Estimated by a model fitted to DFT

ML-HSE06 run on diamond, interstitial Ni atom next to As at a site normally held by C (remark: shallow levels aren't counted) finished: location of ε(0/-1) above the valence band edge = 4.64 eV
ML-estimated HSE06 run on bixbyite In2O3, Na on In's site next to Zn on In's site (remark: shallow levels aren't counted) finished: transition level above valence band (-1/-2) = 1.67 eV
ML-estimated HSE06 run on wurtzite GaN, vacant N site adjacent to the Li_i defect (remark: shallow levels aren't counted) finished: +2/+1 ionization level above the VBM = 2.38 eV
surrogate HSE06 run on Si-I, B on Si's site next to interstitial Be (remark: shallow levels aren't counted) finished: transition level above valence band (+1/0) = 0.95 eV
ML-predicted HSE06 run on 4H-SiC (space group P63mc), extra, interstitial Be atom beside a Mg atom occupying a Si site (remark: shallow levels aren't counted) finished: +1/0 ionization level above the VBM = 0.22 eV
surrogate HSE06 run on β-Ga2O3, vacant Ga site directly beside a single Ga vacancy (remark: shallow levels aren't counted) finished: 0/-2 level relative to the VBM = 1.9 eV
surrogate HSE06 run on rutile GeO2, first-neighbour pair formed by La on the Ge sublattice and substitutional Ti on the Ge site (remark: shallow levels aren't counted) finished: energy of the 0/-1 transition above the valence band top = 0.92 eV
ML-HSE06 run on HfZrO4 (space group Pc), nearest-neighbour configuration of a single Be atom replacing Zr and substitutional In on the Zr site, an ordered alloy (remark: shallow levels aren't counted) finished: (0/-1) level measured from the valence band maximum = 1.01 eV
ML-predicted HSE06 run on alpha-quartz SiO2 (space group P3221), interstitial Na atom immediately neighbouring one Sc atom in place of a host Si atom (remark: shallow levels aren't counted) finished: thermodynamic charge transition level (0/-2) from the valence band = 7.4 eV
ML-HSE06 run on zinc-blende GaP, 1NN complex of one Mn atom in place of a host Ga atom with Te substituting for P (remark: shallow levels aren't counted) finished: (+1/0) level measured from the valence band maximum = 0.26 eV
surrogate HSE06 run on zinc-blende SiGe (space group F-43m), first-neighbour pair formed by interstitial Mn and the Na interstitial, an ordered alloy (remark: shallow levels aren't counted) finished: transition level above valence band (+2/+1) = 0.54 eV
estimated HSE06 run on wurtzite AlN, N vacancy with one Ta atom in place of a host Al atom as its nearest neighbour (remark: shallow levels aren't counted) finished: -1/-2 charge-state transition energy above the VBM = 5.36 eV
ML-predicted HSE06 run on cubic BAs (space group F-43m), N on As's site next to Si on B's site (remark: shallow levels aren't counted) finished: location of ε(+1/0) above the valence band edge = 0.91 eV
surrogate HSE06 run on monoclinic HfO2, Li in place of one Hf atom next to Ta in place of one Hf atom (remark: shallow levels aren't counted) finished: (-2/-3) level measured from the valence band maximum = 5.27 eV
estimated HSE06 run on monoclinic ZrO2 (space group P21/c), Li interstitial next to Ta at a site normally held by Zr (remark: shallow levels aren't counted) finished: ε(0/-1) referenced to the valence band edge = 5.12 eV
ML-estimated HSE06 run on zircon, ZrSiO4, interstitial Be next to interstitial N (remark: shallow levels aren't counted) finished: +4/+3 level relative to the VBM = 1.02 eV